{"formula": "La8MgCo4", "sg": "C2/m", "xc": "ML-DFT-r2SCAN", "single-crystal elastic constant C13 [GPa]": 22}
{"formula": "Ta2Ti4Fe3Si2Pd9", "sg": "P4/mmm", "xc": "ML-DFT-r2SCAN", "single-crystal elastic constant C13 [GPa]": 153}
{"formula": "Si12H12BiI3Cu2", "sg": "P-1", "xc": "ML-r2SCAN+rVV10", "single-crystal elastic constant C13 [GPa]": 9}
{"formula": "Sr2InPd3Sb4", "sg": "P-4m2", "xc": "ML-DFT-r2SCAN", "single-crystal elastic constant C13 [GPa]": 63}
{"formula": "Ca2Pt3NiN4", "sg": "P-4m2", "xc": "ML-DFT-r2SCAN", "single-crystal elastic constant C13 [GPa]": 114}
{"formula": "SrMg2In3", "sg": "Cmmm", "xc": "ML-DFT-r2SCAN", "single-crystal elastic constant C13 [GPa]": 29}
{"formula": "SrCoW2O8", "sg": "Cmmm", "xc": "ML-r2SCAN+U", "single-crystal elastic constant C13 [GPa]": 96}
{"formula": "Ca3Ti3AlInGa24", "sg": "Amm2", "xc": "ML-DFT-r2SCAN", "single-crystal elastic constant C13 [GPa]": 47}
{"formula": "Ca3Al4Si2", "sg": "P-62m", "xc": "ML-DFT-r2SCAN", "single-crystal elastic constant C13 [GPa]": 36}
{"formula": "Nb2Zn3Al", "sg": "R-3m", "xc": "ML-DFT-r2SCAN", "single-crystal elastic constant C13 [GPa]": 88}
{"formula": "IrRh2Ge4", "sg": "C2/m", "xc": "ML-DFT-r2SCAN", "single-crystal elastic constant C13 [GPa]": 91}
{"formula": "Ta2CrB2", "sg": "P4/mbm", "xc": "ML-DFT-r2SCAN", "single-crystal elastic constant C13 [GPa]": 171}
{"formula": "ScAl3Au2N2", "sg": "P222", "xc": "ML-DFT-r2SCAN", "single-crystal elastic constant C13 [GPa]": 94}
{"formula": "YbTa18Nb15Ir3Ru", "sg": "Pm", "xc": "ML-DFT-r2SCAN", "single-crystal elastic constant C13 [GPa]": 154}
{"formula": "TiPt4In", "sg": "Cmcm", "xc": "ML-DFT-r2SCAN", "single-crystal elastic constant C13 [GPa]": 160}
{"formula": "AlRh3Ga2", "sg": "P4/mmm", "xc": "ML-DFT-r2SCAN", "single-crystal elastic constant C13 [GPa]": 161}
{"formula": "Zn12H10Br3N2Sb", "sg": "P-1", "xc": "ML-r2SCAN+rVV10", "single-crystal elastic constant C13 [GPa]": 18}
{"formula": "HfInGeO4", "sg": "R3", "xc": "ML-DFT-r2SCAN", "single-crystal elastic constant C13 [GPa]": 27}
{"formula": "B5Al4", "sg": "Immm", "xc": "ML-DFT-r2SCAN", "single-crystal elastic constant C13 [GPa]": 44}
{"formula": "ScTaZn2", "sg": "P4/mmm", "xc": "ML-DFT-r2SCAN", "single-crystal elastic constant C13 [GPa]": 99}
{"formula": "Ga2HTeSO5F3", "sg": "P2_1/c", "xc": "ML-DFT-r2SCAN", "single-crystal elastic constant C13 [GPa]": 26}
{"formula": "ThTaN4", "sg": "P4/m", "xc": "ML-DFT-r2SCAN", "single-crystal elastic constant C13 [GPa]": 126}
{"formula": "PbTeO3", "sg": "P2_1/c", "xc": "ML-DFT-r2SCAN", "single-crystal elastic constant C13 [GPa]": 20}
{"formula": "Mn2TlMoPbOF9", "sg": "P-3", "xc": "ML-r2SCAN+U", "single-crystal elastic constant C13 [GPa]": 30}